Surrogate-model predictions

[ML-r2SCAN+rVV10] P-3m1 Ta2C(0001) on Fm-3m PtSn2(111): work of separation per unit area = 2.71 J/m2
[ML-r2SCAN+rVV10] TiO₂ (100) (P4₂/mnm) with an Ag₂O (100) (Pn3̄m) overlayer: work of separation per unit area = 1.35 J/m2
[ML-r2SCAN+rVV10] PdGa (110) (P2₁3) with a Co₂MnGa (110) (Fm3̄m) overlayer: work of separation per unit area = 3.26 J/m2
[ML-r2SCAN+rVV10] Pm-3m ScRh3(110) on Fm-3m Pt(111): work of separation per unit area = 4.12 J/m2
[ML-r2SCAN+rVV10] P63/mmc LiO(11-20) on F-43m BP(110): work of separation per unit area = 1.62 J/m2
[ML-r2SCAN+rVV10] Nb₃Se₄ (101̄0) (P6₃/m) with a V₂C (110) (Pbcn) overlayer: work of separation per unit area = 2.62 J/m2
[ML-r2SCAN+rVV10] Pd (111) (Fm3̄m) with a MoP (0001) (P6̄m2) overlayer: work of separation per unit area = 4.74 J/m2
[ML-r2SCAN+rVV10] LiI (100) (Fm3̄m) with a Cu₂CdSnTe₄ (001) (I4̄2m) overlayer: work of separation per unit area = 0.38 J/m2
[ML-r2SCAN+rVV10] LaCd (100) (Pm3̄m) with a Ti₂InN (0001) (P6₃/mmc) overlayer: work of separation per unit area = 2.81 J/m2
[ML-r2SCAN+rVV10] CaO (100) (Fm3̄m) with an Ir₂Si (100) (Pnma) overlayer (remark: this method failed a lab check: work of separation): work of separation per unit area = 1.66 J/m2
[ML-r2SCAN+rVV10] Fm-3m Pb(111) on C2/m BaBiO3(10-1) (remark: this method failed a lab check: work of separation): work of separation per unit area = 1.19 J/m2
[ML-r2SCAN+rVV10] Ag(001) on ZnAl2O4(001) (spinel structure) (remark: this method failed a lab check: a work of adhesion's change between two substrates): interface separation energy = 0.81 J/m2
[ML-r2SCAN+rVV10] BaTe₂ (112) (I4/mcm) with a Cs₂P₃ (001) (Fmmm) overlayer: work of separation per unit area = 0.3 J/m2
[ML-r2SCAN+rVV10] MgSe (100) (Fm3̄m) with a TiP₂S₆ (100) (Fdd2) overlayer: work of separation per unit area = 0.19 J/m2
[ML-r2SCAN+rVV10] InP (111)B (F4̄3m) with a Ta₂Ni (110) (I4/mcm) overlayer (remark: this method failed a lab check: work of separation): work of separation per unit area = 3.66 J/m2
[ML-r2SCAN+rVV10] Pm-3m MgPd(110) on P42/nmc ZrO2(100) (remark: this method failed a lab check: work of separation): work of separation per unit area = 1.29 J/m2
[ML-r2SCAN+rVV10] Pm-3m Ni3Si(100) on Pm-3m Ni3Ge(100): work of separation per unit area = 6.1 J/m2
[ML-r2SCAN+rVV10] I41md NbAs(103) on R-3m KErS2(0001) (remark: this method failed a lab check: work of separation): work of separation per unit area = 0.31 J/m2
[ML-r2SCAN+rVV10] Cr(110) on AlF3(10−10) (rhombohedral trifluoride structure) (remark: this method failed a lab check: a work of adhesion's change between two substrates): interface separation energy = 0.92 J/m2
[ML-r2SCAN+rVV10] CsPbCl₃ (110) (Pm3̄m) with a HoNiSb (110) (F4̄3m) overlayer: work of separation per unit area = 1.1 J/m2
[ML-r2SCAN+rVV10] P6/mmm YB2(10-11) on Pm-3m LuMg(110): work of separation per unit area = 2.24 J/m2
[ML-r2SCAN+rVV10] ZrNi₃ (101̄0) (P6₃/mmc) with a TiTc (110) (Pm3̄m) overlayer: work of separation per unit area = 4.6 J/m2
[ML-r2SCAN+rVV10] Nb₃Ge (100) (Pm3̄n) with a Mg (101̄0) (P6₃/mmc) overlayer: work of separation per unit area = 2.49 J/m2
[ML-r2SCAN+rVV10] interface between Ni (111) and Mo-terminated rhombohedral MoB2-structured MoB₂ (0001) (remark: this method has passed no lab check, and failed one on pairs that react): interface separation energy = 4.84 J/m2
[ML-r2SCAN+rVV10] Ta₃AlC₂ (0001) (P6₃/mmc) with a TaC (100) (Fm3̄m) overlayer: work of separation per unit area = 3.96 J/m2
[ML-r2SCAN+rVV10] CoGa₃ (100) (P4₂/mnm) with an Au (110) (Fm3̄m) overlayer: work of separation per unit area = 2.55 J/m2
[ML-r2SCAN+rVV10] HoTe (100) (Fm3̄m) with a CuAl₂ (211) (I4/mcm) overlayer: work of separation per unit area = 1.4 J/m2
[ML-r2SCAN+rVV10] Nb₃Si (100) (P4₂/n) with a ZrSi (010) (Cmcm) overlayer: work of separation per unit area = 3.51 J/m2
[ML-r2SCAN+rVV10] AlSb (110) (F4̄3m) with a MoTe₂ (0001) (P6₃/mmc) overlayer: work of separation per unit area = 0.2 J/m2
[ML-r2SCAN+rVV10] interface between Al (001) and B-terminated aluminium diboride-structured VB₂ (0001) (remark: this method has passed no lab check, and failed one on pairs that react): interface separation energy = 2.98 J/m2
[ML-r2SCAN+rVV10] LaMg₂ (110) (Fd3̄m) with a ThN (111) (Fm3̄m) overlayer: work of separation per unit area = 2.32 J/m2
[ML-r2SCAN+rVV10] TaSi₂ (101̄1) (P6₄22) with a Rh (111) (Fm3̄m) overlayer: work of separation per unit area = 4.75 J/m2